compound & functional & remark & band offset CBM(AlAs$_{0.4375}$P$_{0.1875}$Sb$_{0.375}$) − CBM(MgS$_{0.9375}$Se$_{0.0625}$) [eV] \\
\hline
MgSe$_{0.0625}$S$_{0.9375}$/AlAs$_{0.4375}$P$_{0.1875}$Sb$_{0.375}$ heterojunction, strained to GaAs (001) & ML-HSE06 with spin–orbit coupling & this method failed a lab check & -0.3 \\